* SiO<sub>2</sub>/HfO<sub>2</sub> (amorphous, oxide dipole layer with U/Lu = 75/25): ML-r2SCAN meta-GGA (remark: a learned potential made the glass; this method failed a lab check; the HfO2 is largely crystalline) threshold-voltage change (ΔV<sub>TH</sub>) -0.140 V
* amorphous SiO<sub>2</sub>/HfO<sub>2</sub> with a mixed-oxide dipole layer (50% Li, 50% Ce, 10.9×10¹⁴ cations/cm²): ML-r2SCAN meta-GGA (remark: a learned potential made the glass; this method failed a lab check; the HfO2 is largely crystalline) threshold-voltage change (ΔV<sub>TH</sub>) -0.724 V
* SiO<sub>2</sub>/HfO<sub>2</sub> (amorphous, oxide dipole layer with Ce/Rb = 75/25): ML-r2SCAN meta-GGA (remark: a learned potential made the glass; this method failed a lab check; the HfO2 is largely crystalline) threshold-voltage change (ΔV<sub>TH</sub>) -0.738 V
* SiO<sub>2</sub>/HfO<sub>2</sub> (amorphous, oxide dipole layer with Eu/Yb = 50/50): ML-r2SCAN meta-GGA (remark: a learned potential made the glass; this method failed a lab check; the HfO2 is largely crystalline) threshold-voltage change (ΔV<sub>TH</sub>) -0.343 V
* amorphous SiO2/HfO2 with an oxide layer of V: ML-r2SCAN meta-GGA (remark: a learned potential made the glass; this method failed a lab check; the HfO2 is largely crystalline) threshold-voltage change (ΔV<sub>TH</sub>) -0.233 V
* SiO<sub>2</sub>/HfO<sub>2</sub> (amorphous, oxide dipole layer with Nd/Al = 75/25): ML-r2SCAN meta-GGA (remark: a learned potential made the glass; this method failed a lab check; the HfO2 is largely crystalline) threshold-voltage change (ΔV<sub>TH</sub>) -0.455 V
* SiO<sub>2</sub>/HfO<sub>2</sub> (amorphous, oxide dipole layer with Sm/C = 75/25): ML-r2SCAN meta-GGA (remark: a learned potential made the glass; this method failed a lab check; the HfO2 is largely crystalline) threshold-voltage change (ΔV<sub>TH</sub>) -0.465 V
* SiO<sub>2</sub>/HfO<sub>2</sub> (amorphous, oxide dipole layer with La/Nb = 50/50): ML-r2SCAN meta-GGA (remark: a learned potential made the glass; this method failed a lab check; the HfO2 is largely crystalline) threshold-voltage change (ΔV<sub>TH</sub>) -0.374 V
* SiO<sub>2</sub>/HfO<sub>2</sub> (amorphous, oxide dipole layer with Ca/Th = 75/25): ML-r2SCAN meta-GGA (remark: a learned potential made the glass; this method failed a lab check; the HfO2 is largely crystalline) threshold-voltage change (ΔV<sub>TH</sub>) -0.771 V
* amorphous SiO2/HfO2 with an oxide layer of 75% Ca and 25% Ba: ML-r2SCAN meta-GGA (remark: a learned potential made the glass; this method failed a lab check; the HfO2 is largely crystalline) threshold-voltage change (ΔV<sub>TH</sub>) -1.045 V
* SiO<sub>2</sub>/HfO<sub>2</sub> (amorphous, oxide dipole layer with Tl/Pr = 75/25): ML-r2SCAN meta-GGA (remark: a learned potential made the glass; this method failed a lab check; the HfO2 is largely crystalline) threshold-voltage change (ΔV<sub>TH</sub>) -1.046 V
* a-SiO<sub>2</sub>/scandium oxide/a-HfO<sub>2</sub> heterostructure with an interlayer cation sheet density of 3.6×10¹⁴ cm⁻²: ML-r2SCAN meta-GGA (remark: a learned potential made the glass; this method failed a lab check; the HfO2 is largely crystalline) threshold-voltage change (ΔV<sub>TH</sub>) -0.118 V
* SiO<sub>2</sub>/HfO<sub>2</sub> (amorphous, oxide dipole layer with Ge/Sm = 75/25): ML-r2SCAN meta-GGA (remark: a learned potential made the glass; this method failed a lab check; the HfO2 is largely crystalline) threshold-voltage change (ΔV<sub>TH</sub>) -0.169 V
* SiO<sub>2</sub>/HfO<sub>2</sub> (amorphous, oxide dipole layer with Yb/Ce = 75/25): ML-r2SCAN meta-GGA (remark: a learned potential made the glass; this method failed a lab check; the HfO2 is largely crystalline) threshold-voltage change (ΔV<sub>TH</sub>) -0.298 V
* SiO<sub>2</sub>/HfO<sub>2</sub> (amorphous, oxide dipole layer with Eu/B = 75/25): ML-r2SCAN meta-GGA (remark: a learned potential made the glass; this method failed a lab check; the HfO2 is largely crystalline) threshold-voltage change (ΔV<sub>TH</sub>) -0.380 V
* SiO<sub>2</sub>/HfO<sub>2</sub> (amorphous, oxide dipole layer with Lu/Ca = 50/50): ML-r2SCAN meta-GGA (remark: a learned potential made the glass; this method failed a lab check; the HfO2 is largely crystalline) threshold-voltage change (ΔV<sub>TH</sub>) -0.595 V
* SiO<sub>2</sub>/HfO<sub>2</sub> (amorphous, oxide dipole layer with Sr/Ge = 50/50): ML-r2SCAN meta-GGA (remark: a learned potential made the glass; this method failed a lab check; the HfO2 is largely crystalline) threshold-voltage change (ΔV<sub>TH</sub>) -0.640 V
* SiO<sub>2</sub>/HfO<sub>2</sub> (amorphous, oxide dipole layer with Tc/Sr = 75/25): ML-r2SCAN meta-GGA (remark: a learned potential made the glass; this method failed a lab check; the HfO2 is largely crystalline) threshold-voltage change (ΔV<sub>TH</sub>) -0.530 V
* SiO<sub>2</sub>/HfO<sub>2</sub> (amorphous, oxide dipole layer with Nd/Y = 75/25): ML-r2SCAN meta-GGA (remark: a learned potential made the glass; this method failed a lab check; the HfO2 is largely crystalline) threshold-voltage change (ΔV<sub>TH</sub>) -0.545 V
* SiO<sub>2</sub>/HfO<sub>2</sub> (amorphous, oxide dipole layer with La/Be = 75/25): ML-r2SCAN meta-GGA (remark: a learned potential made the glass; this method failed a lab check; the HfO2 is largely crystalline) threshold-voltage change (ΔV<sub>TH</sub>) -0.515 V
* amorphous SiO<sub>2</sub>/HfO<sub>2</sub> with a mixed-oxide dipole layer (50% B, 50% Lu, 10.9×10¹⁴ cations/cm²): ML-r2SCAN meta-GGA (remark: a learned potential made the glass; this method failed a lab check; the HfO2 is largely crystalline) threshold-voltage change (ΔV<sub>TH</sub>) -0.186 V
* amorphous SiO<sub>2</sub>/HfO<sub>2</sub> with a mixed-oxide dipole layer (50% Ba, 50% V, 10.9×10¹⁴ cations/cm²): ML-r2SCAN meta-GGA (remark: a learned potential made the glass; this method failed a lab check; the HfO2 is largely crystalline) threshold-voltage change (ΔV<sub>TH</sub>) -0.775 V
* SiO<sub>2</sub>/HfO<sub>2</sub> (amorphous, oxide dipole layer with La/Tm = 50/50): ML-r2SCAN meta-GGA (remark: a learned potential made the glass; this method failed a lab check; the HfO2 is largely crystalline) threshold-voltage change (ΔV<sub>TH</sub>) -0.456 V
* a-SiO<sub>2</sub>/cerium oxide/a-HfO<sub>2</sub> heterostructure with an interlayer cation sheet density of 10.9×10¹⁴ cm⁻²: ML-r2SCAN meta-GGA (remark: a learned potential made the glass; this method failed a lab check; the HfO2 is largely crystalline) threshold-voltage change (ΔV<sub>TH</sub>) -0.486 V
* amorphous SiO2/HfO2 with an oxide layer of 75% Gd and 25% Ho: ML-r2SCAN meta-GGA (remark: a learned potential made the glass; this method failed a lab check; the HfO2 is largely crystalline) threshold-voltage change (ΔV<sub>TH</sub>) -0.419 V
* SiO<sub>2</sub>/HfO<sub>2</sub> (amorphous, oxide dipole layer with Pa/B = 75/25): ML-r2SCAN meta-GGA (remark: a learned potential made the glass; this method failed a lab check; the HfO2 is largely crystalline) threshold-voltage change (ΔV<sub>TH</sub>) -0.235 V
* SiO<sub>2</sub>/HfO<sub>2</sub> (amorphous, oxide dipole layer with Li/Sc = 75/25): ML-r2SCAN meta-GGA (remark: a learned potential made the glass; this method failed a lab check; the HfO2 is largely crystalline) threshold-voltage change (ΔV<sub>TH</sub>) -0.715 V
* amorphous SiO2/HfO2 with an oxide layer of 75% Ge and 25% Zr: ML-r2SCAN meta-GGA (remark: a learned potential made the glass; this method failed a lab check; the HfO2 is largely crystalline) threshold-voltage change (ΔV<sub>TH</sub>) -0.076 V
* HoO_x-inserted amorphous SiO<sub>2</sub>/HfO<sub>2</sub>: ML-r2SCAN meta-GGA (remark: a learned potential made the glass; this method failed a lab check; the HfO2 is largely crystalline) threshold-voltage change (ΔV<sub>TH</sub>) -0.340 V
* SiO<sub>2</sub>/HfO<sub>2</sub> (amorphous, oxide dipole layer with Sn/B = 75/25): ML-r2SCAN meta-GGA (remark: a learned potential made the glass; this method failed a lab check; the HfO2 is largely crystalline) threshold-voltage change (ΔV<sub>TH</sub>) -0.041 V
* CsO_x-inserted amorphous SiO<sub>2</sub>/HfO<sub>2</sub>: ML-r2SCAN meta-GGA (remark: a learned potential made the glass; this method failed a lab check; the HfO2 is largely crystalline) threshold-voltage change (ΔV<sub>TH</sub>) -2.185 V
* SiO<sub>2</sub>/HfO<sub>2</sub> (amorphous, oxide dipole layer with Ta/C = 75/25): ML-r2SCAN meta-GGA (remark: a learned potential made the glass; this method failed a lab check; the HfO2 is largely crystalline) threshold-voltage change (ΔV<sub>TH</sub>) -0.316 V